Machine-learning estimates, not calculations

{"formula": "Ac(111) [Fm-3m] deposited on Cu3Al(001) [Pmmn]", "xc": "surrogate r²SCAN+rVV10", "ideal work of separation (W_sep) [J/m^2]": 2.5}
{"formula": "I4/mmm NbPd3(112) on I4/mcm Ta5Si3(101)", "xc": "surrogate r²SCAN+rVV10", "ideal work of separation (W_sep) [J/m^2]": 4.2}
{"formula": "RhTe(10-10) [P63/mmc] deposited on Pt3Si(10-1) [C2/m]", "xc": "surrogate r²SCAN+rVV10", "ideal work of separation (W_sep) [J/m^2]": 1.9}
{"formula": "InOF(101) [Fddd] deposited on AlNbO4(110) [C2/m]", "xc": "surrogate r²SCAN+rVV10", "ideal work of separation (W_sep) [J/m^2]": 1.2}
{"formula": "ZrN(100) [Fm-3m] deposited on MgSb2O6(100) [P42/mnm]", "xc": "surrogate r²SCAN+rVV10", "remark": "this method failed a lab check: work of separation", "ideal work of separation (W_sep) [J/m^2]": 3}
{"formula": "PdCu3(100) [Pm-3m] deposited on Pd3Te2(010) [Cmcm]", "xc": "surrogate r²SCAN+rVV10", "ideal work of separation (W_sep) [J/m^2]": 2.5}
{"formula": "MgSe2(110) [Pa-3] deposited on NaAlF4(010) [Cmcm]", "xc": "surrogate r²SCAN+rVV10", "ideal work of separation (W_sep) [J/m^2]": 0.2}
{"formula": "TiSi2(001) [Cmcm] deposited on Sr2ZnN2(110) [I4/mmm]", "xc": "surrogate r²SCAN+rVV10", "remark": "this method failed a lab check: work of separation", "ideal work of separation (W_sep) [J/m^2]": 1.5}
{"formula": "P-3m1 Ni2In3(10-10) on Pm-3m MgPd(111)", "xc": "surrogate r²SCAN+rVV10", "ideal work of separation (W_sep) [J/m^2]": 2.7}
{"formula": "Pd7Se4(010) [P21212] deposited on Ac(111) [Fm-3m]", "xc": "surrogate r²SCAN+rVV10", "ideal work of separation (W_sep) [J/m^2]": 3}
{"formula": "MoC(11-20) [P-6m2] deposited on CuBSe2(103) [I-42d]", "xc": "surrogate r²SCAN+rVV10", "remark": "this method failed a lab check: work of separation", "ideal work of separation (W_sep) [J/m^2]": 2.1}
{"formula": "P42/mnm GeO2(100) on I41/amd Mg2NF(001)", "xc": "surrogate r²SCAN+rVV10", "ideal work of separation (W_sep) [J/m^2]": 1.1}
{"formula": "Fm-3m Ir(110) on Pnma Bi2S3(100)", "xc": "surrogate r²SCAN+rVV10", "remark": "this method failed a lab check: work of separation", "ideal work of separation (W_sep) [J/m^2]": 2.4}
{"formula": "P63/mcm Hf5Al3N(10-10) on Fm-3m BaO(100)", "xc": "surrogate r²SCAN+rVV10", "remark": "this method failed a lab check: work of separation", "ideal work of separation (W_sep) [J/m^2]": 1.3}
{"formula": "RhSi(110) [P213] deposited on V3Sb(110) [Pm-3n]", "xc": "surrogate r²SCAN+rVV10", "ideal work of separation (W_sep) [J/m^2]": 5.3}
{"formula": "ZrW2(110) [Fd-3m] deposited on YFeO3(100) [Pnma]", "xc": "surrogate r²SCAN+rVV10", "remark": "this method failed a lab check: work of separation", "ideal work of separation (W_sep) [J/m^2]": 3.3}
{"formula": "CoAl(110) on NiSi(210) (MnP structure)", "xc": "surrogate r²SCAN+rVV10", "remark": "this method has passed no lab check, and failed one on pairs that react", "separation work [J/m^2]": 3.5}
{"formula": "RuAl(110) on CdF2(110) (fluorite structure)", "xc": "surrogate r²SCAN+rVV10", "remark": "this method failed a lab check: a work of adhesion's change between two substrates", "separation work [J/m^2]": 1.6}
{"formula": "BAs(110) [F-43m] deposited on TiS3(10-1) [P21/m]", "xc": "surrogate r²SCAN+rVV10", "ideal work of separation (W_sep) [J/m^2]": 0.9}
{"formula": "Ra(100) [Im-3m] deposited on Y2Ti2O7(100) [Fd-3m]", "xc": "surrogate r²SCAN+rVV10", "remark": "this method failed a lab check: work of separation", "ideal work of separation (W_sep) [J/m^2]": 1.1}
{"formula": "Ga(111) [Cmce] deposited on CoPt(100) [P4/mmm]", "xc": "surrogate r²SCAN+rVV10", "ideal work of separation (W_sep) [J/m^2]": 3.8}
{"formula": "Zr2InN(0001) [P63/mmc] deposited on FeB(210) [Pnma]", "xc": "surrogate r²SCAN+rVV10", "ideal work of separation (W_sep) [J/m^2]": 4.4}
{"formula": "Ti(0001)/TiO2(100) (rutile type) interface", "xc": "surrogate r²SCAN+rVV10", "remark": "this method failed a lab check: a work of adhesion's change between two substrates", "separation work [J/m^2]": 3.3}
{"formula": "Ti(0001)/wurtzite-structured GaN(10−10) interface", "xc": "surrogate r²SCAN+rVV10", "remark": "this method failed its lab check", "separation work [J/m^2]": 3.4}
{"formula": "Fm-3m ScSe(100) on Fm-3m YSb(100)", "xc": "surrogate r²SCAN+rVV10", "ideal work of separation (W_sep) [J/m^2]": 0.6}
{"formula": "CuAlS2(101) [I-42d] deposited on CaPtF6(01-12) [R-3]", "xc": "surrogate r²SCAN+rVV10", "ideal work of separation (W_sep) [J/m^2]": 0.9}
{"formula": "Bi(0001)/TiSi2(111) (C49 type) interface", "xc": "surrogate r²SCAN+rVV10", "remark": "this method has passed no lab check, and failed one on pairs that react", "separation work [J/m^2]": 0.7}
{"formula": "Mo2C(010) [Pbcn] deposited on Ca4As2O(101) [I4/mmm]", "xc": "surrogate r²SCAN+rVV10", "remark": "this method failed a lab check: work of separation", "ideal work of separation (W_sep) [J/m^2]": 1.9}
{"formula": "HoS(100) [Fm-3m] deposited on MgAs4(100) [P41212]", "xc": "surrogate r²SCAN+rVV10", "remark": "this method failed a lab check: work of separation", "ideal work of separation (W_sep) [J/m^2]": 1}
{"formula": "Pb(001)/B-terminated aluminium diboride-structured AlB2(0001) interface", "xc": "surrogate r²SCAN+rVV10", "remark": "this method has passed no lab check, and failed one on pairs that react", "separation work [J/m^2]": 1.3}
{"formula": "Fm-3m ZrN(100) on Fm-3m SnTe(110)", "xc": "surrogate r²SCAN+rVV10", "remark": "this method failed a lab check: work of separation", "ideal work of separation (W_sep) [J/m^2]": 1.2}
{"formula": "Ti6Ge5(010) [Ibam] deposited on Ti3AlC2(0001) [P63/mmc]", "xc": "surrogate r²SCAN+rVV10", "ideal work of separation (W_sep) [J/m^2]": 4}